Surrogate-model predictions.

With ML-r²SCAN, we obtain for the (001) face of tetragonal Y2Mn3Si5 (P4/mnc, #128) a work function of 3.96 eV.
With ML-r²SCAN, we obtain for the (111) face of cubic Nb6SiSb (F4132, #210) a work function of 3.76 eV.
With ML-r2SCAN+rVV10, we obtain for the (100) surface of SrAg2Bi2 (P4/nmm) a work function of 3.98 eV.
Calculations on the (100) face of tetragonal Y5Si3 (P4/ncc, #130) with ML-r²SCAN yield a work function of 3.19 eV.
Calculations on the (210) surface of RbW2O5 (Pnma) with ML-r²SCAN yield a work function of 3.52 eV.
Calculations on the (11-20) face of trigonal CoPdPt (P3m1, #156) with ML-r²SCAN yield a work function of 4.99 eV.
With ML-r²SCAN, we obtain for the (0001) surface of Cr2Sb2Se3S (R-3m) a work function of 5.00 eV.
With ML-r²SCAN, we obtain for the (201) face of tetragonal MgPt5Si (P4/mmm, #123) a work function of 4.99 eV.
With ML-r²SCAN, we obtain for the (100) face of monoclinic TiV (Pm, #6) a work function of 3.58 eV.
With ML-r²SCAN, we obtain for the (001) face of tetragonal ZnRe8B8Mo7 (P4mm, #99) a work function of 4.08 eV.
Calculations on the (11-22) face of hexagonal ReRuNb2 (P-6m2, #187) with ML-r²SCAN yield a work function of 4.07 eV.
Calculations on the (101) surface of Ca2Cu5Si2 (C2/m) with ML-r²SCAN yield a work function of 3.60 eV.
Calculations on the (010) face of orthorhombic Sr2NiRh2 (Cmce, #64) with ML-PBEsol yield a work function of 2.29 eV.
With ML-r²SCAN, we obtain for the (01-1) face of triclinic Sc5NbZn4 (P1, #1) a work function of 3.54 eV.
Calculations on the (102) face of tetragonal Rh2GaSb (I4/mmm, #139) with ML-r²SCAN yield a work function of 4.57 eV.
Calculations on the (01-12) surface of Zr3Mo14C (P-3m1) with ML-r²SCAN yield a work function of 4.15 eV.